calcium scandium indium oxide (CaSc₃In₃O₁₀) (C2/m) by ML-DFT-r2SCAN -> energy of formation -2.85 eV/atom
barium tritelluride (BaTe₃) (P4̄2₁m), I incorporated on the Te sublattice by ML-DD-RSH-CAM (remark: further charges may be stable) -> transition level above valence band (+1/0) 1.05 eV
intermetallic Sc₃ZnRu₄ (Im3̄m), (211) slab by ML-DFT-r2SCAN -> surface energy 2.03 J/m2
film of Ti₃Pt on AlGaN₂(0001) by ML-r²SCAN with HSE06 band edges (remark: this method failed a lab check) -> electron barrier 0.74 eV
GaN channel with an amorphous Sc₀.₇La₀.₃O₀.₉₁N₀.₃₉ dielectric by ML-r²SCAN with hybrid band edges (remark: a learned potential made the glass; this method failed a lab check) -> electron barrier 1.09 eV
zinc gallium cobalt phosphide (ZnGa₃Co₂₄P₁₆) (Fmm2) by ML-DFT-HSE06 -> predicted band gap 0.00 eV
K3Rb2Cl9 (P-3m1) by ML-DFT-r2SCAN -> energy of formation -1.62 eV/atom
zinc aluminum selenide (Zn₂Al₂Se₅) (C2), diffusion of interstitial Al, ion charge: 1, path: the easiest by ML-r²SCAN on a learned potential's paths -> migration barrier 1.03 eV
Pd(100) [Fm3̄m] on top of Ru₄Si₃(001) [Pnma] by ML-r²SCAN+rVV10 (remark: this method failed a lab check) -> work of separation 4.44 J/m²
Ga₂Te₅(101) [I4/m] covered by Si(111) [Fd3̄m] by ML-r²SCAN+rVV10 with HSE06 band edges -> valence offset (film less substrate) 0.31 eV
two-layer Cr₂Ge₂O₅(OH)₄ (bulk space group 1) by ML-r²SCAN+rVV10 (remark: this method failed a lab check) -> work of separation 0.609 J/m²
nickel tantalum oxide (Ni₂Ta₂O₇) (Fd3̄m), (110) slab by ML-DFT-r2SCAN -> ionization energy 6.01 eV
TlBaYSi₃O₉ (P1̄), (101̄) slab, from the bulk band edges by ML-DFT-HSE06 -> ionization energy 6.79 eV
lithium neodymium oxide (LiNdO₂) (P2₁/c) by ML-DFT-r2SCAN -> electronic permittivity 4.10
CaGe₃Se₄ (P3m1) by ML-DFT-r2SCAN -> predicted band gap 0.87 eV
Sr2SeS (R-3m), at 300 K by ML-r²SCAN+rVV10 -> isotopically pure lattice thermal conductivity 8.7 W/(m K)
HfS₂ in bilayer form by ML-r²SCAN+rVV10 (remark: this method failed a lab check) -> work of separation 0.273 J/m²
Ir(001) on Mo2C(110) (ζ-Fe2N structure) by ML-r²SCAN+rVV10 (remark: this method failed a lab check) -> work of separation 5.22 J/m²
amorphous As84Ti16 oxynitride with 30% N by ML-DFT-r2SCAN (remark: a learned potential made the glass) -> predicted gap with tail states 1.98 eV
strontium scandium titanium sulfide (SrSc₂TiS₆) (Pnma) by ML-r²SCAN and r²SCAN+rVV10 -> static permittivity 30.5
Rb₃Sn₄BrF₁₆ (C2/c) by ML-DFT-r2SCAN -> mean electron mass 1.17 m_e
cadmium zinc selenide (CdZn₇Se₈) (F4̄3m), Cd_Zn–Zn_Cd double antisite, charge: 0 by ML-DFT-r2SCAN -> energy to exchange two nearby atoms -0.11 eV
ZnSiAs2 (I-42d), Si and Zn on each other's sites, charge: 0 by ML-DFT-r2SCAN -> energy to exchange two nearby atoms 1.26 eV
Y3Rh7Pt2 (P-6m2) by ML-DFT-r2SCAN -> predicted band gap 0.00 eV